{"formula": "GeAsSe", "sg": "C2/m", "case": "As vacancy", "xc": "ML-HSE06", "remark": "further charges may be stable", "transition level above valence band (0/-1) [eV]": 0.45}